Provenance: each value below was estimated by a machine-learned model emulating the named method, and none was calculated or measured. Some random noise has been added.

Applied to a pair of adjacent defects in Ge (Fd-3m) comprising the Br_Ge substitutional defect and Ni occupying one Ge site (remark: all defects neutral), ML-predicted HSE06 gives the pairwise binding energy as 1.53 eV.
With exchange and correlation described by ML-predicted HSE06, the total vacancy-dopant binding energy for the SiSb2V cluster in Ge (Fd-3m) (remark: all defects neutral) is about 3.1 eV.
Entry for a monovacancy with two S and two P substituted in its first shell in germanium: ML-predicted HSE06 full dissociation energy (cost of separating the cluster into a vacancy and individual dopants, all neutral) = 7.4 eV.
If you need the cumulative binding energy for a vacancy whose nearest neighbours include one Bi and three Sb in silicon (remark: all defects neutral), ML-predicted HSE06 gives 6.5 eV.
